1. monoclinic rubidium bichromate(11-1) (space group No. 14): ML-r2SCAN E_vac − E_VBM 6.98 eV
2. Na4InAl2Ge3O12I (space group Cc), (11-1) surface: ML-r2SCAN E_vac − E_VBM 5.60 eV
3. Y4Hf4Ir4S3O21(101) (space group No. 111): ML-r2SCAN E_vac − E_VBM 4.76 eV
4. Ra3(BO3)As(10-12) (space group No. 194): ML-r2SCAN E_vac − E_VBM 1.85 eV
5. Li-Nb-Tc-Bi compound LiNbTcBi (space group No. 216), (100)-oriented surface: ML-r2SCAN E_vac − E_VBM 3.28 eV
6. Er3OSe2F3(010) (space group No. 9): ML-r2SCAN (remark: 4f levels left out) E_vac − E_VBM 5.90 eV
7. strontium telluride Sr2Te3 (space group No. 162), (0001)-oriented surface: ML-r2SCAN+rVV10 E_vac − E_VBM 6.01 eV
8. ZnGeS2(211) (space group No. 122): ML-r2SCAN+rVV10 E_vac − E_VBM 5.39 eV
9. Ta3SeS2Br9(010) (space group No. 7): ML-r2SCAN+rVV10 E_vac − E_VBM 6.58 eV
10. aluminum lanthanum oxide AlLaO3 (space group No. 167), (10-14)-oriented surface: ML-r2SCAN E_vac − E_VBM 6.50 eV
11. EuMoClO4(11-1) (space group No. 2): ML-r2SCAN E_vac − E_VBM 7.61 eV
12. lithium indium germanide LiInGe6 (space group No. 2), (01-1)-oriented surface: ML-r2SCAN+rVV10 E_vac − E_VBM 4.37 eV